cubic calcium sulfide [Fm-3m], N_Ca, in the growth limit that most favours this defect; ML-r²SCAN with HSE06 band edges (remark: further charges may be stable); energy of defect formation with the Fermi level at the gap centre 3.83 eV
cubic Cd3BeTe4 [P-43m], Bi_Te, in the growth limit that most favours this defect; ML-r²SCAN+rVV10 with HSE06 band edges (remark: further charges may be stable); energy of defect formation with the Fermi level at the gap centre 0.94 eV